Machine-learning estimates, not calculations

4H-SiC (P63mc), Al on C's site next to Mg on Si's site; surrogate HSE06 hybrid DFT; association energy for Al_C (q = +1) + Mg_Si (q = 0) -> (Al_C-Mg_Si) (q = +1) (positive = bound): 2.41 eV
monoclinic HfO₂ (P2₁/c), rhenium dopant on a hafnium site adjacent to a hafnium vacancy defect; ML-predicted HSE06 hybrid DFT; association energy for Fermi level at the conduction band minimum (positive = bound): -1.2 eV